Estimated by a model fitted to DFT

With estimated HSE06, we obtain for Ta on Zn's site next to interstitial F in InGaZnO4 [P2/m] (an ordered alloy) (remark: shallow levels aren't counted) a (2+/+) charge transition level above the VBM of 2.64 eV.
Calculations on a phosphorus–chlorine defect pair (P_C–Cl_i) in C (carbon) [Fd-3m] with estimated HSE06 (remark: shallow levels aren't counted) yield a (0/-) charge transition level above the VBM of 4.86 eV.